Estimated by a model fitted to DFT

Compound, Space group, System, Functional, Remark, Result
GaN, P63mc, "+1 state of Ag atom at an interstitial site, wurtzite", estimated HSE06, -, migration barrier 0.81 eV
β-Ga2O3, -, potassium interstitial beside a W_Ga substitution, ML-estimated HSE06, -, charge-neutral pair binding energy 0.1 eV
wurtzite BeO, -, vacant O site beside Se replacing an O atom, estimated HSE06, -, binding energy (positive if they attract) (Se_O(0) + v_O(+2) → Se_O–v_O(+2)) 1.03 eV
bixbyite In2O3, -, Cl on O's site next to Mo on In's site, surrogate HSE06, shallow levels aren't counted, +3/+2 ionization level above the VBM 1.8 eV